Surrogate-model predictions

PtSn (10-11) [P63/mmc] covered by TiB2 (10-12) [P6/mmm]
functional: ML-estimated r2SCAN+rVV10
work per unit area to separate the interface into two free surfaces: 3.25 J m-2

Ge (110) [Fd-3m] covered by Pr2O3 (110) [Ia-3]
functional: ML-estimated r2SCAN+rVV10
work per unit area to separate the interface into two free surfaces: 1.46 J m-2

YCu5 (10-10) [P6/mmm] covered by Tb (10-10) [P63/mmc]
functional: ML-estimated r2SCAN+rVV10
work per unit area to separate the interface into two free surfaces: 2.84 J m-2

Tl(0001) on TaN-ended TaN(10−11) (tungsten carbide structure)
functional: ML-estimated r2SCAN+rVV10
remark: this method has passed no lab check, and failed one on pairs that react
reversible work per unit area to separate the interface into two free surfaces: 1.55 J m-2

K2S (111) [Fm-3m] covered by InS (010) [Pnnm]
functional: ML-estimated r2SCAN+rVV10
work per unit area to separate the interface into two free surfaces: 0.31 J m-2

Pm-3m SrZrO3(100) on I4/mmm BaO2(001)
functional: ML-estimated r2SCAN+rVV10
work per unit area to separate the interface into two free surfaces: 0.8 J m-2

SrAl4O7 (100) [C2/c] covered by Sn2S3 (001) [Pnma]
functional: ML-estimated r2SCAN+rVV10
work per unit area to separate the interface into two free surfaces: 0.49 J m-2

AuSn (10-10) [P63/mmc] covered by WB (001) [I41/amd]
functional: ML-estimated r2SCAN+rVV10
work per unit area to separate the interface into two free surfaces: 1.79 J m-2

TaB (010) [Cmcm] covered by Ru (0001) [P63/mmc]
functional: ML-estimated r2SCAN+rVV10
work per unit area to separate the interface into two free surfaces: 6.04 J m-2

CuPd (110)/W2C (101) interface
functional: ML-estimated r2SCAN+rVV10
remark: this method has passed no lab check, and failed one on pairs that react
reversible work per unit area to separate the interface into two free surfaces: 3.73 J m-2

Cmc21 WP2(010) on I4/mmm Ba2PbO4(112)
functional: ML-estimated r2SCAN+rVV10
remark: this method failed a lab check: work of separation
work per unit area to separate the interface into two free surfaces: 1.46 J m-2

Pmmm KAuO2(011) on Pna21 ZnSiN2(100)
functional: ML-estimated r2SCAN+rVV10
work per unit area to separate the interface into two free surfaces: 1.38 J m-2